Predictions of a model fitted to DFT for possibly hypothetical materials (not calculations)

Task: estimate the ML-r²SCAN result for KBaAlWTe7(110) [Ama2].
Answer: surface energy 0.1 J/m2

Q: What does ML-r²SCAN give for the Al2O3–Ca3Al interface (remark: a learned potential made the glass)?
A: The unrelaxed work of separation is 2.8 J/m².

Q: What does ML-r2SCAN+rVV10 give for Mg5N2Se2(010) [Pbam]?
A: The ionization energy is 4.7 eV.

Task: estimate the ML-HSE06 + SOC result for the junction between Ge and AlP on a (110) GaAs substrate (remark: this method failed a lab check).
Answer: electron barrier from the first layer into the second -0.3 eV